film of In(110) on TaIrTe4(001) / ML-r²SCAN+rVV10 (remark: this method failed a lab check) / work of separation: 0.47 J m⁻²
β-AlIn0.25Ga0.75O3/β-In0.25Ga1.75O3 on β-Al0.75In0.5Ga0.75O3(010) / an ML model of a dielectric-dependent hybrid + spin-orbit coupling (remark: this method failed a lab check) / VBO (β-AlIn0.25Ga0.75O3 − β-In0.25Ga1.75O3): -0.04 eV